Predictions of a model fitted to DFT for real and hypothetical materials (not calculations).

| compound | symmetry | theory | remark | highest zone-center phonon frequency [cm-1] |
|---|---|---|---|---|
| ordered Ba₀.₅Sr₀.₅Ca₂P₂ | P2₁/c | ML-r2SCAN+rVV10 | without LO-TO splitting | 303 |
| Na₂Ag₂TiS₄ | I4̄2m | ML-r2SCAN+rVV10 | without LO-TO splitting | 415 |
| Al8GaCo4B3O24 | Fd-3 | ML-r2SCAN+U | without LO-TO splitting | 1112 |
| SrAu₂Al₄ | Fddd | ML-DFT-r2SCAN | without LO-TO splitting | 349 |
| Ca₂Mn₂Ge₄O₁₁(OH)₄·2H₂O | C2 | ML-r2SCAN+U | without LO-TO splitting | 3583 |
| BeTiGeO₅ | Pnma | ML-DFT-r2SCAN | without LO-TO splitting | 1018 |
| Ba₅Pd₄S₁₃ | I4/mmm | ML-r2SCAN+rVV10 | without LO-TO splitting | 432 |
| Tb₂O(SeO₃)₂ | P4₂/ncm | ML-DFT-r2SCAN | without LO-TO splitting | 848 |
| Er₂HfS₅ | P6₃/mmc | ML-r2SCAN+rVV10 | without LO-TO splitting | 381 |
| melilite-type Ba₂CoGe₂O₇ | - | ML-r2SCAN+U | without LO-TO splitting | 830 |
| YRu₅ | P6/mmm | ML-DFT-r2SCAN | without LO-TO splitting | 270 |
| Ti₃Mn₅Al₅Pt₅Rh₂ | I4/mmm | ML-DFT-r2SCAN | without LO-TO splitting | 366 |